Approximate values: calculated results with some random noise added.

If you need the upper limit of the migration energy for three-dimensional diffusion for interstitial H diffusion in bulk 2H-molybdenum(IV) sulfide (P6₃/mmc, #194, q = -1), approximate r²SCAN gives about 0.9 eV.
Modelling the SrCaSi (001)/aluminum phosphide (100) heterojunction with approximate r2SCAN+rVV10 with HSE06 band edges, one finds that the valence band offset of SrCaSi with respect to AlP is 1.35 eV.
For substitutional As on Ge or Si sites at the Si₀.₅Ge₀.₅/Si(111) interface (1.95×10¹⁴ per cm²) (remark: the alloy is an ordered stand-in), approximate HSE gives the energy at the substitutional site in the third Si atomic layer relative to the main interface site as -0.1 eV.
If you need the barrier to long-range migration in three dimensions for interstitial F diffusion in zinc-blende indium monophosphide (F4̄3m, #216, q = -1), approximate HSE gives about 1.0 eV.
In approximate r2SCAN+rVV10, the separation work associated with a scandium dodecaboride (100)/AuSn (0001) stack is 1.95 J m⁻².
At the approximate r2SCAN+rVV10 with HSE06 band edges level, the valence band offset of SnSe with respect to Pb₂ZrTiO₆ for the tin selenide (010) (Cmcm)/PZT 50/50 (110) [perovskite (100)] heterojunction is 2.01 eV.
This section concerns the Ge/Si(110) heterojunction with Be on an interfacial Ge or Si site (1.59×10¹⁴ per cm²), whose interfacial segregation energy (Si bulk reference) in approximate r²SCAN is about -1.1 eV.
